Surrogate-model predictions

monoclinic HfO2 (space group P21/c), W on Hf's site next to interstitial Cu by estimated hybrid DFT (HSE06) (remark: shallow levels aren't counted) → (3+/2+) CTL above the VBM 2.59 eV